Machine-learning estimates, not calculations

crystal  functional  remark  separation work [J/m²]
SnO2 (110)/NaCl (110)  surrogate r2SCAN+rVV10  -  0.77
Cmcm CaTi2O4(001) on I4/mmm TaNi2(112)  surrogate r2SCAN+rVV10  -  2.15
TaN (10-10) (P-62m)/LaScO3 (100)  surrogate r2SCAN+rVV10  this method failed a lab check: work of separation  2.26
hexagonal CdS (0001)A/Rb2O (111)  surrogate r2SCAN+rVV10  -  0.47
BaTe (100)/InTaO4 (010)  surrogate r2SCAN+rVV10  -  1.34
VIr3 (100)/Ba3In2O6 (001)  surrogate r2SCAN+rVV10  this method failed a lab check: work of separation  1.82
Pm-3m HfIr3(110) on P4/mmm FePd(001)  surrogate r2SCAN+rVV10  -  6.05
YZn (111)/Au (111)  surrogate r2SCAN+rVV10  -  3.35
P63/mmc Pt2Si3(0001) on Fm-3m HfB12(111)  surrogate r2SCAN+rVV10  -  3.04
TiTc (100)/Cs (110)  surrogate r2SCAN+rVV10  -  0.95
R-3c Ga2O3(01-12) on I4mm Pb2ZrTiO6(110) [perovskite (100)]  surrogate r2SCAN+rVV10  -  1.29
YFeO3 (100)/CdP2 (100)  surrogate r2SCAN+rVV10  -  1.13
Fm-3m Co2MnGa(100) on P4/mmm MnGa(001)  surrogate r2SCAN+rVV10  -  5.13
NdS (100)/LaH2 (110)  surrogate r2SCAN+rVV10  -  0.9
CuAu3 (100)/Zr2Ni (101)  surrogate r2SCAN+rVV10  -  3.83
V6C5 (0001)/Si (111)  surrogate r2SCAN+rVV10  this method failed a lab check: work of separation  3.37
ScGe2 (021)/AgBr (110)  surrogate r2SCAN+rVV10  this method failed a lab check: work of separation  1.04
MgO2H2 (0001)/CaCd2P2 (0001)  surrogate r2SCAN+rVV10  -  0.37
Cmcm ZrSi2(021) on R-3m Bi2Te2Se(0001)  surrogate r2SCAN+rVV10  this method failed a lab check: work of separation  0.52
R-3m CuAlO2(01-12) on Fm-3m CaF2(110)  surrogate r2SCAN+rVV10  -  0.77
YB6 (110)/Cr3C2 (100)  surrogate r2SCAN+rVV10  -  4.04
TiAl3 (112)/YPt3 (110)  surrogate r2SCAN+rVV10  -  4.58
Ag (111)/KErS2 (0001)  surrogate r2SCAN+rVV10  this method failed a lab check: work of separation  0.3
ScGe (001)/Ir3Si (110)  surrogate r2SCAN+rVV10  -  4.5